Estimated by a model fitted to DFT

surrogate r²SCAN+rVV10 predicts that orthorhombic Cr3C(010) on top of trigonal Ag2BaS2(0001) (remark: this method failed a lab check: work of separation) has a work per unit area to separate the interface into two free surfaces of 2.41 J m-2.
surrogate r²SCAN+rVV10 gives hexagonal Nb3S4(10-10) on top of rhombohedral TlErS2(0001) (remark: this method failed a lab check: work of separation) a work per unit area to separate the interface into two free surfaces of 0.81 J m-2.
surrogate r²SCAN+rVV10 predicts that Pbcn Mo2C(101) on P-3m1 PdTe2(0001) has a work per unit area to separate the interface into two free surfaces of 2.54 J m-2.
surrogate r²SCAN+rVV10 predicts that I-42d CuInTe2(110) on F-43m BN(110) has a work per unit area to separate the interface into two free surfaces of 0.31 J m-2.
surrogate r²SCAN+rVV10 predicts that cubic NdPt2(100) on top of rhombohedral Sb(0001) has a work per unit area to separate the interface into two free surfaces of 1.73 J m-2.
surrogate r²SCAN+rVV10 predicts that cubic Ti2C(100) on top of cubic InP(110) (remark: this method failed a lab check: work of separation) has a work per unit area to separate the interface into two free surfaces of 2.3 J m-2.
surrogate r²SCAN+rVV10 predicts that I4/mmm MoSi2(001) on Pm-3m HoMg(110) has a work per unit area to separate the interface into two free surfaces of 3.22 J m-2.
surrogate r²SCAN+rVV10 gives cubic TiIr3(111) on top of hexagonal BeO(0001)A (remark: this method failed a lab check: work of separation) a work per unit area to separate the interface into two free surfaces of 1.74 J m-2.
surrogate r²SCAN+rVV10 predicts that orthorhombic Pd3Te2(010) on top of trigonal CaZn2P2(10-11) (remark: this method failed a lab check: work of separation) has a work per unit area to separate the interface into two free surfaces of 1.37 J m-2.
surrogate r²SCAN+rVV10 gives orthorhombic TaB(010) on top of cubic Tl2PtCl6(100) (remark: this method failed a lab check: work of separation) a work per unit area to separate the interface into two free surfaces of 1.54 J m-2.
surrogate r²SCAN+rVV10 gives P-3m1 MgBr2(0001) on P42/mnm MnO2(101) a work per unit area to separate the interface into two free surfaces of 0.25 J m-2.
surrogate r²SCAN+rVV10 predicts that cubic BaSe(100) on top of tetragonal CdZnTe2(100) [zincblende (110)] has a work per unit area to separate the interface into two free surfaces of 0.34 J m-2.
surrogate r²SCAN+rVV10 gives the molybdite-type MoO3(100)/Mo(110) interface (remark: this method failed a lab check: a work of adhesion's change between two substrates) a reversible work per unit area to separate the interface into two free surfaces of 2.45 J m-2.
surrogate r²SCAN+rVV10 predicts that hexagonal Mg(0001) on top of hexagonal GaS(0001) (remark: this method failed a lab check: work of separation) has a work per unit area to separate the interface into two free surfaces of 0.27 J m-2.
surrogate r²SCAN+rVV10 predicts that hexagonal SrAg5(0001) on top of tetragonal HfSiS(001) has a work per unit area to separate the interface into two free surfaces of 0.97 J m-2.
surrogate r²SCAN+rVV10 gives the Y-ended aluminium diboride-type YB2(11−21)/Pd(111) interface (remark: this method has passed no lab check, and failed one on pairs that react) a reversible work per unit area to separate the interface into two free surfaces of 3.3 J m-2.
surrogate r²SCAN+rVV10 predicts that hexagonal MoN(10-10) on top of cubic Ta(110) has a work per unit area to separate the interface into two free surfaces of 5.37 J m-2.
surrogate r²SCAN+rVV10 gives cubic RhSi(100) on top of orthorhombic Na2PtO2(001) (remark: this method failed a lab check: work of separation) a work per unit area to separate the interface into two free surfaces of 0.8 J m-2.
surrogate r²SCAN+rVV10 gives the Al2O3(0001) (corundum type)/Mg(0001) interface (remark: this method failed a lab check: a work of adhesion's change between two substrates) a reversible work per unit area to separate the interface into two free surfaces of 1.02 J m-2.
surrogate r²SCAN+rVV10 predicts that hexagonal BaAgSb(10-12) on top of triclinic Te3SeO8(001) has a work per unit area to separate the interface into two free surfaces of 0.62 J m-2.
surrogate r²SCAN+rVV10 predicts that cubic TiTc(100) on top of hexagonal C(0001) has a work per unit area to separate the interface into two free surfaces of 1.66 J m-2.
surrogate r²SCAN+rVV10 predicts that hexagonal Zr3Al3C5(0001) on top of orthorhombic YGe(010) has a work per unit area to separate the interface into two free surfaces of 2.29 J m-2.
surrogate r²SCAN+rVV10 predicts that R-3m RbHoS2(0001) on P-1 Fe3Al2Si3(001) has a work per unit area to separate the interface into two free surfaces of 0.44 J m-2.
surrogate r²SCAN+rVV10 gives cubic Ta(100) on top of rhombohedral KNdTe2(0001) (remark: this method failed a lab check: work of separation) a work per unit area to separate the interface into two free surfaces of 0.37 J m-2.